At the ML-GW (G0W0@r2SCAN) level, ZnAlSiP$_3$ [Cm] shows an estimated energy gap of 2.08 eV.
At the ML-HSE06 on a learned potential's paths level, O migration by the vacancy mechanism in SrZrO3 [Pnma] (charge: -2, path: the easiest) shows a migration barrier of 0.58 eV.
At the ML model of a dielectric-dependent hybrid with spin–orbit coupling level, a β-Ga$_2$O$_3$/β-(Al$_x$In$_{1-x}$)$_2$O$_3$ (x = 0.75) heterostructure grown on β-Al$_{1.25}$Ga$_{0.75}$O$_3$(001) (remark: this method failed a lab check) shows a valence band offset of β-Ga$_2$O$_3$ with respect to β-Al$_{1.5}$In$_{0.5}$O$_3$ of 0.16 eV.
At the ML-r2SCAN+rVV10 level, CaAs [P$\bar{6}$2m] (at 300 K) shows an isotopically pure κ$_{ph}$ of 5.9 W/m·K.